Machine-learning estimates, not calculations

Compound & Symmetry & Case & Theory & Remark & Result \\
\hline
4H-SiC & P6$_{3}$mc, #186 & (B$_\text{C}$ + Mg$_\text{Si}$) complex & estimated HSE06 & shallow levels aren't counted & triple acceptor level (2-/3-) above E$_{v}$ 2.98 eV \\
hexagonal GaN & - & (Ga$_\text{i}$ + Ga$_\text{i}$) complex & estimated HSE06 & - & binding energy E$_{b}$ ((Ga$_\text{i}$–Ga$_\text{i}$)$^{5+}$ from Ga$_\text{i}^{2+}$ + Ga$_\text{i}^{3+}$, positive = bound) -2.14 eV \\
α-Al2O3 & R-3c & Fe on Al's site next to Mg on Al's site & ML-predicted HSE06 & - & binding energy E$_{b}$ ((Fe$_\text{Al}$–Mg$_\text{Al}$)$^{3-}$ from Fe$_\text{Al}^{2-}$ + Mg$_\text{Al}^{-}$, positive = bound) -0.85 eV \\
diamond cubic Si & - & (Cr$_\text{i}$ + Si$_\text{i}$) complex & surrogate HSE06 & - & binding energy E$_{b}$ (E$_{F}$ at the VBM, positive = bound) 0.32 eV \\
h-BN & P63/mmc & C on N's site next to Sb on B's site & estimated HSE06 & shallow levels aren't counted & acceptor level (0/-) above E$_{v}$ 3.89 eV \\
cuprite (Cu$_{2}$O) & - & (Lu$_\text{Cu}$ + W$_\text{Cu}$) complex & ML-estimated HSE06 & - & binding energy E$_{b}$ (E$_{F}$ at the CBM, positive = bound) 0.4 eV \\
InGaZnO$_{4}$ & P2/m, #10 & (Ti$_\text{Zn}$ + V$_\text{Zn}$) complex, alloy with ordered site occupancy & estimated HSE06 & shallow levels aren't counted & double donor level (2+/+) above E$_{v}$ 0.5 eV \\
HfZrO4 & Pc & La on Hf's site next to interstitial Cu, an ordered alloy & ML-HSE06 & - & binding energy E$_{b}$ ((La$_\text{Hf}$–Cu$_\text{i}$)$^{0}$ from La$_\text{Hf}^{-}$ + Cu$_\text{i}^{+}$, positive = bound) 0.32 eV \\
zinc-blende GaAs & F$\bar{4}$3m, #216 & (Be$_\text{i}$ + K$_\text{i}$) complex & estimated HSE06 & shallow levels aren't counted & transition level (3+/+) below E$_{c}$ 0.71 eV \\
monoclinic HfO$_{2}$ & - & (Sc$_\text{Hf}$ + Ni$_\text{i}$) complex & ML-estimated HSE06 & shallow levels aren't counted & donor level (+/0) above E$_{v}$ 2.53 eV \\
ZrSiO$_{4}$ & I4$_{1}$/amd, #141 & (Be$_\text{Zr}$ + In$_\text{Si}$) complex & ML-estimated HSE06 & - & binding energy E$_{b}$ ((Be$_\text{Zr}$–In$_\text{Si}$)$^{3-}$ from Be$_\text{Zr}^{2-}$ + In$_\text{Si}^{-}$, positive = bound) -0.15 eV \\
α-quartz SiO2 & P3221 & As on O's site next to Hf on Si's site & ML-HSE06 & shallow levels aren't counted & triple donor level (3+/2+) above E$_{v}$ 1 eV \\
zinc-blende GaSb & F$\bar{4}$3m, #216 & Hf–vacancy pair moving on the Ga sublattice, doubly negative & surrogate r²SCAN & - & migration barrier 1.9 eV \\
zircon-type HfSiO$_{4}$ & I4$_{1}$/amd, #141 & Ga interstitial migration, singly negative & estimated HSE06 & - & migration barrier 0.52 eV \\
NiSi2 & Fm-3m & Se migration by the vacancy mechanism, fluorite-type, on Si's site, paired with a vacancy of Si & estimated r²SCAN & - & migration barrier 1.61 eV \\
zinc-blende InP & F$\bar{4}$3m, #216 & (Cl$_\text{P}$ + S$_\text{P}$) complex & ML-estimated HSE06 & - & binding energy E$_{b}$ ((Cl$_\text{P}$–S$_\text{P}$)$^{3+}$ from Cl$_\text{P}^{2+}$ + S$_\text{P}^{+}$, positive = bound) -0.51 eV \\
Si$_{2}$N$_{2}$O & Cmc2$_{1}$, #36 & (La$_\text{Si}$ + V$_\text{N}$) complex & ML-estimated HSE06 & - & binding energy E$_{b}$ (E$_{F}$ at the VBM, positive = bound) 2.73 eV \\
rock-salt MgO & - & (Hf$_\text{Mg}$ + Ni$_\text{i}$) complex & ML-HSE06 & shallow levels aren't counted & transition level (4+/3+) below E$_{c}$ 5.2 eV \\
m-ZrO$_{2}$ & - & (Al$_\text{Zr}$ + C$_\text{Zr}$) complex & ML-estimated HSE06 & - & binding energy E$_{b}$ ((Al$_\text{Zr}$–C$_\text{Zr}$)$^{3-}$ from Al$_\text{Zr}^{-}$ + C$_\text{Zr}^{2-}$, positive = bound) 0.27 eV \\
β-Si$_{3}$N$_{4}$ & P6$_{3}$/m, #176 & (Mg$_\text{Si}$ + Mn$_\text{i}$) complex & ML-estimated HSE06 & - & binding energy E$_{b}$ ((Mg$_\text{Si}$–Mn$_\text{i}$)$^{0}$ from Mg$_\text{Si}^{2-}$ + Mn$_\text{i}^{2+}$, positive = bound) 3.2 eV \\
orthorhombic YF$_{3}$ & Pnma, #62 & Ta interstitial migration, net charge +5 & ML-r²SCAN & - & migration barrier 2.4 eV \\
fluorite CaF$_{2}$ & - & (Ti$_\text{Ca}$ + F$_\text{i}$) complex & ML-HSE06 & shallow levels aren't counted & acceptor level (0/-) above E$_{v}$ 6.93 eV \\
diamond-cubic Ge & - & (As$_\text{Ge}$ + C$_\text{i}$) complex & surrogate HSE06 & shallow levels aren't counted & donor level (+/0) above E$_{v}$ 0.38 eV \\
GeO2 & P42/mnm & Pd migration by the interstitial mechanism, rutile, charge 0 & estimated r²SCAN & - & migration barrier 0.43 eV \\
w-AlN & - & (Mn$_\text{Al}$ + P$_\text{Al}$) complex & ML-HSE06 & - & binding energy E$_{b}$ ((Mn$_\text{Al}$–P$_\text{Al}$)$^{+}$ from Mn$_\text{Al}^{-}$ + P$_\text{Al}^{2+}$, positive = bound) 1.31 eV \\
zinc-blende AlAs & F$\bar{4}$3m, #216 & (Si$_\text{Al}$ + Mn$_\text{i}$) complex & ML-predicted HSE06 & - & binding energy E$_{b}$ ((Si$_\text{Al}$–Mn$_\text{i}$)$^{3+}$ from Si$_\text{Al}^{+}$ + Mn$_\text{i}^{2+}$, positive = bound) -0.78 eV \\
zincite (ZnO) & - & (Cr$_\text{i}$ + Zn$_\text{i}$) complex & estimated HSE06 & - & binding energy E$_{b}$ (neutral defects, positive = bound) 0.83 eV \\
tetragonal SnO & P4/nmm, #129 & Co interstitial migration, triply positive & surrogate HSE06 & - & migration barrier 1.01 eV \\
rhombohedral LiTaO$_{3}$ & R3c, #161 & Br interstitial migration, singly positive & ML-estimated r²SCAN & - & migration barrier 1.03 eV \\
anatase TiO$_{2}$ & I4$_{1}$/amd, #141 & Y interstitial migration, triply positive & ML-estimated r²SCAN & - & migration barrier 1.26 eV \\
zinc-blende ZnSe & F$\bar{4}$3m, #216 & Ge interstitial migration, net charge 0 & ML-estimated r²SCAN & - & migration barrier 0.6 eV \\
wurtzite BeO & P6$_{3}$mc, #186 & Ti interstitial migration, net charge 0 & ML-predicted r²SCAN & - & migration barrier 1.18 eV \\